To the reader: each result here is what a machine-learned model estimates the named functional would give, not a calculation or measurement. Some random noise has been added.

Surrogate DFT (r2SCAN) puts the segregation energy (dopant energy at the best interface site minus that inside the semiconductor) for the W interstitial at the interface of silicon (100) with an overlayer of Hf3Ge2 (remark: an idealized interface) at about -3.1 eV.
As for Bi occupying one Si site at the interface that SiGe (110) forms with VNi2Ga (remark: an idealized interface), the interface segregation energy (lowest-energy interface site minus semiconductor bulk site) with surrogate DFT (r2SCAN) comes out at -0.7 eV.
The entry for Cu at an interstitial site where Ir2Si (Co2Si type) meets SiGe (110) (remark: an idealized interface) records the surrogate DFT (r2SCAN) interface segregation energy (referenced to the dopant inside the semiconductor, negative if the best interface site attracts it) as -1.60 eV.
Density functional theory with surrogate DFT (r2SCAN) puts the segregation energy (minimum dopant energy over interface sites minus its energy within the semiconductor) for an extra Ru atom between lattice sites at the interface between Lu5Si3 and silicon (100) (remark: an idealized interface) at -2.5 eV.
Property: minimum segregation energy (interface minus semiconductor interior, at the most favourable site); system: a single S atom replacing Si at the interface of SiGe (100) with an overlayer of a-Ti0.8Si0.2O2 (remark: an idealized interface; a learned potential made the glass); surrogate DFT (r2SCAN) value: -1.0 eV.
With exchange and correlation described by surrogate DFT (r2SCAN), the interface segregation energy (lowest-energy interface site minus semiconductor bulk site) for a substitutional Se atom at the interface of silicon (100) with an overlayer of a-ScTaO4 (remark: an idealized interface; a learned potential made the glass) is -2.07 eV.
Applied to Pt7Cu (relaxed from COD 9017665) on SiGe (110) with Sb on the Si sublattice at the interface (remark: an idealized interface), surrogate DFT (r2SCAN) gives the interfacial segregation energy as -1.0 eV.
The short answer is that the surrogate DFT (r2SCAN) solute segregation energy (energy with the dopant at its preferred interface site less that with it in the semiconductor) for an interface between HfGe (FeB type) and silicon (100) containing the B interstitial (remark: an idealized interface) is about -4.8 eV.
In the surrogate DFT (r2SCAN) description of the N_Si substitutional defect located at the SiGe (100)/iridium oxide (rutile type) boundary (remark: an idealized interface), the dopant segregation energy (positive if the dopant prefers the semiconductor interior to every interface site) is -2.0 eV.
For reference, the surrogate DFT (r2SCAN) interfacial dopant segregation energy for one C atom in an interstitial position at the boundary between germanium (100) and a film of Au2Ga (remark: an idealized interface) is -2.16 eV.
For an interface between YPt2 and silicon (100) containing interstitial Au (remark: an idealized interface), the solute segregation energy (energy with the dopant at its preferred interface site less that with it in the semiconductor) expected from surrogate DFT (r2SCAN) is -2.8 eV.
Our surrogate DFT (r2SCAN) estimate of the dopant segregation energy for a single N atom replacing Si in the interfacial region of AuSn/silicon (100) (remark: an idealized interface) is about -1.90 eV.
The short answer is that the surrogate DFT (r2SCAN) segregation energy (final minus initial energy as the dopant leaves the semiconductor interior for the best interface site) for an extra Mn atom between lattice sites where molybdenum meets silicon (100) (remark: an idealized interface) is -2.39 eV.
According to surrogate DFT (r2SCAN), the interfacial dopant segregation energy for a single Mg atom replacing Si placed at the erbium arsenide-on-silicon (100) interface (remark: an idealized interface) equals about -3.23 eV.
Applied to the Ru interstitial placed at the Sr5Si3-on-SiGe (100) interface (remark: an idealized interface), surrogate DFT (r2SCAN) gives the interfacial segregation energy (energy at the preferred interface site, taking the semiconductor interior as zero) as about -1.03 eV.
